Learned estimates of DFT results for known or invented materials (not calculations):

Compound	Symmetry	Functional	Absorption of a small sphere in water (400 to 700 nm) [μm²/μm³]
orthorhombic TaIr₆Ga₅	Cmmm	ML-DFT (r2SCAN)	11.4
monoclinic Np₄S₅Se	C2/m	ML-r2SCAN+rVV10	9.6
orthorhombic Y₃Cu₂Zn₂Si₄	Immm	ML-DFT (r2SCAN)	12.8
orthorhombic ZrNiGe₂	Cmcm	ML-DFT (r2SCAN)	13.3
tetragonal Ga₆AuIn	P4/mmm	ML-DFT (r2SCAN)	4.30
tetragonal HfNb₂Cu₄Ni₃Pd₂	P4mm	ML-DFT (r2SCAN)	11.5
tetragonal In₂SnTe	I4̄2d	ML-r2SCAN+rVV10	10.6
orthorhombic NiRhSi₂	Pmc2₁	ML-DFT (r2SCAN)	10.9